Estimates, from a fitted model

For each compound: ML-estimated highest phonon frequency [cm⁻¹]; ML-estimated shear modulus [GPa]; ML-estimated Debye temperature [K]; ML-estimated formation enthalpy [eV/atom]; ML-estimated volume per atom V₀ [Å³]
GeTa4S8 | 440 51 293 -1.1 19.06
I4/mcm KSnNO | 750 39.6 349 -1.0 16.64
SrSi2H6O8 | 2900 26.5 466 -2.1 9.86
K3CdCl5 | 250 9.1 198 -2.0 28.7
Cmc21 HfSiS4 | 580 24.3 275 -1.3 21.8
Rb1.7K0.3Na14Zr3O14 | 650 31.4 426 -2.3 14.98
PrAlMo3O9 | 860 82 519 -2.6 11.53
Sr2Mn2OS2F2 | 450 37.8 305 -2.6 16.98
C2/m Ba2Fe0.7Co0.3AsO6 | 850 40.8 347 -2.4 14.49
BeGeSb2 | 500 37.4 310 0.00 24.8
KSbS3 | 390 9.9 192 -0.66 27.4
Gd2SiBr2 | 300 18.0 201 -1.6 29.2
Li6K4Cr3FeF22 | 620 24.3 407 -3.1 12.92
BrCuS2 | 400 13.2 215 -0.28 22.7
YbRu2Si2 | 430 68 313 -0.8 16.16
Na3BiSe3 | 200 13.4 190 -0.9 26.0
Y3Ag4 | 160 25.4 225 -0.31 22.8
CdPdS3 | 400 21.7 238 -0.45 20.1
I-43m K3TaSe4 | 290 6.8 142 -1.3 32.5
Ba2Sr2Cu3HgO8 | 590 46.1 333 -1.9 15.35
C2/m CaHg2CClO3 | 1400 16.1 197 -1.6 17.40
Ho4CoMg | 220 25.6 207 -0.20 25.8
Cs3BaFeP4O14 | 1200 24.5 316 -2.6 16.90
SeF6 | 840 4.27 152 -1.6 14.77
R-3 Ba2GeO4 | 770 34.3 313 -2.8 17.08
Y3Bi5O12 | 660 42.2 307 -2.3 16.01
Ca2PtC2 | 1400 37.4 308 -0.45 18.15
Rb2PtN2 | 1100 15.4 183 -0.21 23.3
Ca(PrO2)2 | 570 57 398 -3.6 15.27
NaN | 1300 19.9 387 -0.09 14.57
PtErSe | 200 40.6 216 -1.4 20.8
MgAl2Se4 | 430 22.5 265 -1.2 23.8